According to ML-r2SCAN with HSE06 band edges, C substituting for N in monoclinic Li3BN2 (remark: further charges may be stable) has a (0/-) acceptor level above the valence band of 1.80 eV.
At the ML-HSE06 hybrid DFT level, interstitial F in ZnPtF6 in R-3 (remark: further charges may be stable) shows a (0/-) acceptor level above the valence band of 2.10 eV.